ML estimates for materials that may not exist (not calculations).

- Mg3Sc6Co8Pd2Au2 [I4/mmm]: ML-r2SCAN bulk modulus (K) 106 GPa
- La4Mg7Cu6PdRh4 [P4/mmm]: ML-r2SCAN bulk modulus (K) 75 GPa
- cubic Al2Pt2O7 [Fd-3m]: ML-r2SCAN bulk modulus (K) 248 GPa
- tetragonal Cu4Ca2As3 [I-4m2]: ML-r2SCAN bulk modulus (K) 83 GPa